The following values are all machine-learning estimates of the named functional's results, rather than calculations or measurements. Some random noise has been added.

Estimated capture energy (drop in energy on adding one neutral interstitial to the neutral cluster) for an interstitial molybdenum atom added to a vacancy whose nearest neighbours include four In in α-germanium (estimated HSE): about 1.63 eV.
Going by estimated HSE, the pair binding energy (neutral pair from neutral constituents, positive means attraction) for O on F's site next to S on F's site in CaF2 (Fm-3m) should be 2.51 eV.
According to estimated HSE, the association energy for neutral pair from neutral constituents (positive means attraction) for Ca on Si's site next to interstitial Co in diamond cubic Si (Fd-3m) equals 2.4 eV.
Going by estimated HSE, the E_b (neutral defects, positive means attraction) for a Pd substitutional neighboring a Sb substitutional in elemental silicon should be 1.36 eV.
Estimated segregation energy for Yb on SiGe(110) with an extra palladium atom between lattice sites at the interface (remark: an idealized interface) (estimated r²SCAN): -1.7 eV.
Estimated binding energy (positive if they attract) (between neutral defects) for Br on Si's site next to interstitial Al in zinc-blende SiGe (F-43m, an ordered alloy) (estimated HSE): about 3.0 eV.
The short answer is that the estimated r²SCAN minimum segregation energy (interface minus semiconductor interior, at the most favourable site) for titanium at an interstitial site sitting between the K film and the SiGe(110) surface (remark: an idealized interface) is -1.5 eV.
With estimated r²SCAN, the interfacial segregation energy for the amorphous Sc₀.₉Al₀.₁O₁.₅/Si(001) heterointerface hosting a single aluminum atom replacing Si (remark: an idealized interface; a learned potential made the glass) is about -1.4 eV.
Using estimated r²SCAN+rVV10, we find that the separation energy per unit area (after relaxation, impurity kept on the side that minimizes the energy) for the interface between Cu(001) and TiO2-ended BaTiO₃(001) containing an amount of fluorine equivalent to 1/2 ML (remark: this method failed a lab check: a work of adhesion's change between two substrates) is about 1.1 J/m2.
Based on estimated HSE, the E_b (neutral pair from neutral constituents, positive = bound) for interstitial Cu next to interstitial Cu in wurtzite BeO (P63mc) is estimated at about 1.3 eV.
Method: estimated HSE; property: binding energy E_b (neutral pair from neutral constituents, positive = bound); structure: the Sr–Hf complex (Sr_Si–Hf_Ge) in zincblende Si0.5Ge0.5 (modeled as an ordered alloy); value: 2.3 eV.
The estimated r²SCAN prediction for the relaxed work of adhesion of a layer of Bi(0001) on a substrate of W-ended WC(0001) with chlorine at 1.14 monolayer coverage sandwiched between them (remark: not checked against measurements) is about 0.04 J/m2.
According to estimated HSE, the pair binding energy (positive = bound) for neutral defects for a defect pair of Mg on the Ge site and Fe in an interstitial position in zinc blende SiGe (long-range-ordered alloy) equals 2.09 eV.
